Calculated results with some random noise added

We ran approximate DFT-HSE06 on C on O's site next to Nb on Hf's site in monoclinic HfO2 in P21/c and found that its pair binding energy (positive means attraction) for C_{O}[-2] + Nb_{Hf}[0] ⇌ (C_{O}-Nb_{Hf})[-2] is 0.01 eV.